Machine-learning estimates, not calculations

4H-SiC (P6₃mc), defect pair of a Be interstitial and Al replacing Si | ML-HSE06 | E_bind (energy released on pairing) for Fermi level at the valence band maximum 1.4 eV
alpha-Al₂O₃ (R3̄c), defect pair of Sn replacing Al and Si replacing O | ML-estimated HSE06 | E_bind (energy released on pairing) for Fermi level at the valence band maximum -2.73 eV
beta-Si3N4 (P63/m), Fe on Si's site next to Na on Si's site | estimated HSE06 | E_bind (energy released on pairing) for Fe_Si²⁻ + Na_Si³⁻ → (Fe_Si–Na_Si)⁵⁻ -2.29 eV
diamond cubic Si (Fd-3m), Mg on Si's site next to Te on Si's site | surrogate HSE06 | E_bind (energy released on pairing) for Mg_Si²⁻ + Te_Si²⁺ → (Mg_Si–Te_Si)⁰ 2.4 eV
α-quartz SiO2 (P3221), Al on Si's site next to interstitial O | ML-predicted HSE06 | E_bind (energy released on pairing) for Al_Si⁻ + Oᵢ²⁻ → (Al_Si–Oᵢ)³⁻ -1.47 eV
diamond-cubic Ge (Fd-3m), Ca on Ge's site next to Sb on Ge's site | ML-estimated HSE06 | E_bind (energy released on pairing) for Ca_Ge²⁻ + Sb_Ge⁺ → (Ca_Ge–Sb_Ge)⁻ 0.81 eV
beta-Ga₂O₃, defect pair of W replacing Ga and Ti replacing Ga | surrogate HSE06 | E_bind (energy released on pairing) for neutral defects 0.02 eV
monoclinic ZrO₂, defect pair of a Co interstitial and Ti replacing Zr | ML-predicted HSE06 | E_bind (energy released on pairing) for Ti_Zr⁻ + Coᵢ⁰ → (Ti_Zr–Coᵢ)⁻ 0.47 eV
wurtzite GaN (P63mc), Li on Ga's site next to interstitial Cu | estimated HSE06 | E_bind (energy released on pairing) for Fermi level at the conduction band minimum 2.23 eV
bixbyite In2O3 (Ia-3), Ca on In's site next to interstitial Ni | surrogate HSE06 | E_bind (energy released on pairing) for Ca_In⁻ + Niᵢ⁺ → (Ca_In–Niᵢ)⁰ 0.75 eV
zinc-blende GaAs (F-43m), Be on Ga's site next to Zr on Ga's site | ML-HSE06 | E_bind (energy released on pairing) for Be_Ga⁻ + Zr_Ga⁺ → (Be_Ga–Zr_Ga)⁰ 0.31 eV
monoclinic hafnium zirconium oxide HfZrO₄ (Pc), defect pair of a F interstitial and Zr on the Hf site, alloy in an ordered configuration | ML-predicted HSE06 | E_bind (energy released on pairing) for Zr_Hf⁰ + Fᵢ⁻ → (Zr_Hf–Fᵢ)⁻ 0.18 eV